{"compound": "Al(111) with a VB(010) overlayer", "method": "ML-r2SCAN+rVV10", "contact potential [eV]": -0.23}
{"compound": "TiAl(101) with a ScSi(111) overlayer, lattice match 3", "method": "ML-r2SCAN+rVV10", "contact potential [eV]": -0.29}